According to ML-DFT-r2SCAN, TaNbCr<sub>3</sub>S<sub>5</sub> in No. 14 has an interband ε2 (5 eV) of 7.63. According to ML-DFT-r2SCAN, YZn<sub>4</sub>Mg<sub>8</sub> in No. 139 has an interband ε2 (5 eV) of 2.21. At the ML-DFT-r2SCAN level, FrTiAsRuAu in No. 216 shows an interband ε2 (5 eV) of 6.67. At the ML-DFT-r2SCAN level, Gd3Sc3Al2ZnGa in Pmmn shows an interband ε2 (5 eV) of 6.86. According to ML-DFT-r2SCAN, Hf<sub>2</sub>ZnSi in No. 11 has an interband ε2 (5 eV) of 10.4. According to ML-DFT-r2SCAN, Sc<sub>5</sub>Rh<sub>4</sub>Pt in No. 123 has an interband ε2 (5 eV) of 14.2. According to ML-DFT-r2SCAN, BaCu<sub>8</sub>Sn<sub>4</sub>Rh<sub>3</sub> in No. 121 has an interband ε2 (5 eV) of 7.22. At the ML-DFT-r2SCAN level, ScZn<sub>2</sub>Ga in No. 40 shows an interband ε2 (5 eV) of 9.6. According to ML-DFT-r2SCAN, Pd3IrBi intermetallic in P21/m, No. 11 has an interband ε2 (5 eV) of 7.00. According to ML-DFT-r2SCAN, Mg<sub>2</sub>TiAl<sub>5</sub> in No. 139 has an interband ε2 (5 eV) of 5.69. At the ML-DFT-r2SCAN level, SrRuPdGe<sub>2</sub> in No. 119 shows an interband ε2 (5 eV) of 6.12. At the ML-DFT-r2SCAN level, HfNbAg<sub>2</sub>Rh<sub>4</sub>Cl<sub>8</sub> in No. 12 shows an interband ε2 (5 eV) of 3.26.